Estimated by a model fitted to DFT

surrogate HSE06 gives Ag on the Si sublattice next to one Ga atom in place of a host Si atom in silicon (remark: shallow levels aren't counted) a transition level above valence band (+1/0) of 0.12 eV.
ML-HSE06 predicts that Ge substituting for C and the Ga_Si substitutional defect on neighbouring sites in 4H-SiC (remark: shallow levels aren't counted) has a transition level above valence band (0/-1) of 1.28 eV.